Estimates, from a fitted model

# ML-estimated thermal conductivity [W/m·K]; ML-estimated Young modulus [GPa]; ML-estimated Debye θ [K]; ML-estimated melting point [K]; ML-estimated volume per atom [Å³]
LuLaLi2F8: 3.5 90 360 1200 12.23
InScHg5Se8 [F-43m]: 0.53 41.6 150 1100 26.8
KAu0.24Tb0.76O2: 1.6 101 320 1600 16.33
Sn7ZnAs4Sb2: 11 71 220 740 26.3
SrFPbBiSe3 [P4/nmm]: 0.70 57 180 1200 26.2
LaS4As [I4_1/acd]: 1.5 48.3 260 1200 24.6
ScGd4SbO9: 1.4 144 380 2000 14.44
Ag3Ga3Zn2Se6S2: 0.70 59 220 1200 23.1
CsSe: 0.69 17.1 120 890 43.9
Ce0.95Ge0.05S2: 1.8 89 300 1900 22.8
PrFe4S12: 3.8 116 420 1300 17.53
MnMgGe2O6: 4.7 148 500 1500 11.41
NaLaMo2O8: 2.4 79 330 1400 13.97
Eu0.68Ba0.32Te: 1.7 51 180 1800 37.8
potassium yttrium sulfate: 2.5 61 380 1100 13.39
Pd2Zn2GeO8: 4.3 151 410 1300 11.04
TaLu3O7: 1.4 217 410 2500 12.75
CdTiSb2: 5.8 64 210 1000 25.9
ZrK2SO6: 3.4 133 510 1600 13.85
I2O7: 5.6 58 270 460 14.39
ZnLi3As5O10: 1.6 50.0 310 840 13.95
Pr0.11Zr1.89Sb: 4.5 139 260 2200 22.7
ZrS5: 4.1 35.0 230 920 22.5
HgGaCd5AgTe8: 0.76 40.2 160 1100 31.8